Output of a DFT surrogate for possibly hypothetical materials:

Ba2Y(SiO3)2F3 in No. 20, 300 K by ML-r²SCAN -> phonon thermal conductivity of the isotopically pure crystal 1.55 W m-1 K-1
LiBe2BO4 in No. 31, temperature: 300 by ML-r2SCAN+rVV10 -> isotope-pure κph at T = 300 K, averaged over directions (BTE, r2SCAN) 74 W m-1 K-1
BaBi12O19 in No. 186 by ML-r²SCAN -> isotope-pure κph at T = 300 K, averaged over directions (BTE, r2SCAN) 0.81 W m-1 K-1
oxovanadium(V) phosphate in No. 63, 300 K by ML-r²SCAN -> phonon thermal conductivity of the isotopically pure crystal 8.1 W m-1 K-1